Estimated by a model fitted to DFT

AlB2 (0001) (P6/mmm)/Bi2Te3 (0001) (R-3m) stack / ML-predicted r²SCAN+rVV10 (remark: this method failed a lab check: work of separation) / work of separation: 0.39 J/m²
MoP (10-10) (P-6m2)/TaO2 (110) (P4_2/mnm) stack / ML-predicted r²SCAN+rVV10 / work of separation: 1.38 J/m²
LaMg2 (111) (Fd-3m)/HgIn (10-14) (R-3m) stack / ML-predicted r²SCAN+rVV10 / work of separation: 2.24 J/m²
I-42d ZnSiAs2(110) on F-43m ScPtSb(110) / ML-predicted r²SCAN+rVV10 / work of separation: 1.41 J/m²
Hf (10-11) (P6_3/mmc)/Hf3Al3C5 (0001) (P6_3/mmc) stack / ML-predicted r²SCAN+rVV10 / work of separation: 3.83 J/m²
R-3m LiPb(11-20) on Pca21 HfO2(100) / ML-predicted r²SCAN+rVV10 (remark: this method failed a lab check: work of separation) / work of separation: 0.84 J/m²
BaPd (111) (Cmcm)/Pb (111) (Fm-3m) stack / ML-predicted r²SCAN+rVV10 / work of separation: 1.23 J/m²
Nb (100) (Im-3m)/CaF2 (111) (Fm-3m) stack / ML-predicted r²SCAN+rVV10 (remark: this method failed a lab check: work of separation) / work of separation: 0.91 J/m²
Fddd TiGe2(010) on Fm-3m ErSb(100) / ML-predicted r²SCAN+rVV10 / work of separation: 1.21 J/m²
P6/mmm ScB2(10-11) on P21/m MoTe2(001) / ML-predicted r²SCAN+rVV10 / work of separation: 0.85 J/m²
ScPt3 (100) (Pm-3m)/Pd20Te7 (01-12) (R-3) stack / ML-predicted r²SCAN+rVV10 / work of separation: 3.21 J/m²
TiGa3 (112) (I4/mmm)/SrMoO4 (101) (I4_1/a) stack / ML-predicted r²SCAN+rVV10 (remark: this method failed a lab check: work of separation) / work of separation: 0.66 J/m²
Ir (111)/diamond-structured C (001) / ML-predicted r²SCAN+rVV10 (remark: this method failed its lab check) / work of separation: 3.72 J/m²
Na (100) (Im-3m)/FeNi3 (111) (Pm-3m) stack / ML-predicted r²SCAN+rVV10 / work of separation: 1.45 J/m²
P63/mmc NbSe2(0001) on P4/nmm PbClF(001) / ML-predicted r²SCAN+rVV10 (remark: this method failed a lab check: work of separation) / work of separation: 0.24 J/m²
AlB2 (10-11) (P6/mmm)/ZrSi2 (010) (Cmcm) stack / ML-predicted r²SCAN+rVV10 / work of separation: 2.81 J/m²
Mo3Si (100) (Pm-3n)/Zr9S2 (001) (I4_1/amd) stack / ML-predicted r²SCAN+rVV10 / work of separation: 4.52 J/m²
Fm-3m La(111) on P6/mmm LaGa2(0001) / ML-predicted r²SCAN+rVV10 / work of separation: 2.71 J/m²
Ta2Te3 (20-1) (C2/m)/Pt2Si (101) (I4/mmm) stack / ML-predicted r²SCAN+rVV10 / work of separation: 0.88 J/m²
Sn (110) (I4_1/amd)/AlAs (110) (F-43m) stack / ML-predicted r²SCAN+rVV10 (remark: this method failed a lab check: work of separation) / work of separation: 0.81 J/m²
Cs2SnCl6 (100) (Fm-3m)/C (100) (Fd-3m) stack / ML-predicted r²SCAN+rVV10 / work of separation: 0.17 J/m²
Ta (110) (Im-3m)/CaP (10-10) (P-62m) stack / ML-predicted r²SCAN+rVV10 (remark: this method failed a lab check: work of separation) / work of separation: 2.82 J/m²
P6/mmm LaGa2(0001) on Fm-3m Pb(111) / ML-predicted r²SCAN+rVV10 / work of separation: 1.8 J/m²
FeNi3 (111) (Pm-3m)/Te (10-10) (P3_121) stack / ML-predicted r²SCAN+rVV10 (remark: this method failed a lab check: work of separation) / work of separation: 2.09 J/m²